Predictions of a model fitted to DFT (not calculations)

- W(110) on K-ended KMgF3(001) (cubic perovskite structure): ML-r²SCAN+rVV10 (remark: this method failed a lab check) separation work 0.28 J m⁻²
- (013)-oriented Cu$_7$Au surface in Pmmm: ML-r2SCAN meta-GGA surface formation energy 1.48 J m⁻²
- Co$_2$NbSn in P4/mmm: ML-r2SCAN meta-GGA Drude plasma frequency 3.50 eV
- TaN(110)–ML Sb$_2$Te$_3$ interface: ML-r²SCAN+rVV10 with HSE06 band edges (remark: this method failed a lab check) barrier height Φ$_{Bn}$ -0.16 eV
- CdPdHf2O7 in P-1, at 300 K: ML-r2SCAN meta-GGA lattice thermal conductivity κ$_{pure}$ of isotopically pure material 3.6 W m⁻¹ K⁻¹
- HfMn$_9$Fe$_{27}$B$_{12}$C$_{12}$ in Imma: ML-r2SCAN meta-GGA E$_f$ -0.09 eV per atom
- Fm-3m ZrC(100) on Pm-3m CsPbBr3(100): ML-r²SCAN+rVV10 (remark: this method failed a lab check) ideal work of separation (W$_{sep}$) 0.65 J m⁻²
- InSb$_2$ in I4$_1$22: ML-r²SCAN and r²SCAN+rVV10 optical permittivity ε$_{opt}$ 19.9
- Sr$_6$Mg$_9$ZnIn$_3$Pd$_2$ in Pmm2: ML-r2SCAN meta-GGA E$_f$ -0.33 eV per atom
- NbPt on amorphous SiO2: ML-r2SCAN meta-GGA (remark: a learned potential made the glass) work of separation with slabs frozen at the interface geometry 1.30 J m⁻²
- Hf$_3$Ni$_2$ in P4/mbm: ML-r2SCAN meta-GGA estimated band-gap energy 0.00 eV
- AgCuInLaTe$_4$ in I$\bar{4}$, tin at the indium position, in the growth that favours it most: ML-r²SCAN+rVV10 with HSE06 band edges (remark: further charges may be stable) defect formation enthalpy with the Fermi energy at midgap 0.61 eV
- TlAlO$_2$ in Fd$\bar{3}$m: ML-HSEsol E$_f$ -2.22 eV per atom
- amorphous Si67W33 oxynitride with 71% N: ML-r²SCAN+rVV10 (remark: a learned potential made the glass) elastic modulus (E) 169 GPa
- Sn3Bi8OsO24 in Fm-3m: ML-HSE06 hybrid DFT estimated band-gap energy 0.15 eV
- PdTe$_2$/diamond(110) contact: ML-r²SCAN with HSE06 band edges (remark: this method failed a lab check) barrier height Φ$_{Bn}$ 3.79 eV
- Mn5PtO12 in Cmmm: ML-HSE06 hybrid DFT estimated band-gap energy 1.25 eV
- Ba0.5Pb0.5TiO3/LaAl0.25Sc0.75O3 on LaAl0.75Sc0.25O3(001): an ML model of a dielectric-dependent hybrid + spin-orbit coupling (remark: this method failed a lab check) valence band offset (Ba$_{0.5}$Pb$_{0.5}$TiO$_3$ relative to LaAl$_{0.25}$Sc$_{0.75}$O$_3$) 0.97 eV
- Pt2P in P-3m1, (10-10) surface: ML-RPBE vacuum work function 5.02 eV
- (0001)-oriented Ca$_2$Al$_2$Te$_2$S$_3$ surface in P$\bar{3}$m1: ML-r²SCAN+rVV10 surface formation energy 0.11 J m⁻²
- In0.5625Al0.4375P/CdSe on ZnTe(001): ML-HSE06 + spin-orbit coupling (remark: this method failed a lab check) conduction band offset (CdSe relative to In$_{0.5625}$Al$_{0.4375}$P) -0.70 eV
- orthorhombic CaSnO$_3$(001)/ZnPdF$_6$(0001) stack: ML-r²SCAN+rVV10 with HSE06 band edges valence band offset (CaSnO$_3$ relative to ZnPdF$_6$) 1.62 eV
- a-(Al$_2$O$_3$)$_{0.782}$(HfO$_2$)$_{0.182}$(Ta$_2$O$_5$)$_{0.036}$: ML-r²SCAN+rVV10 (remark: a learned potential made the glass) formation energy per atom (E$_{form}$) -3.28 eV per atom
- (10$\bar{1}$1)-oriented YPt$_2$Ga surface in P6$_3$/mmc: ML-r2SCAN meta-GGA r²SCAN adsorption energy of CO -1.67 eV